Machine-learning estimates, not calculations

Compound  Space group  System  Theory  Result
monoclinic ZrO2  P21/c  complex of an indium atom occupying a zirconium site and a chromium atom at an interstitial site  surrogate HSE06  binding energy (positive if they attract) (between neutral defects) 3.87 eV
crystalline InGaZnO4, with Ga and Zn ordered in rows  -  manganese atom at an interstitial site beside arsenic replacing a zinc atom  ML-predicted HSE06  complex binding energy for total charge +2 0.18 eV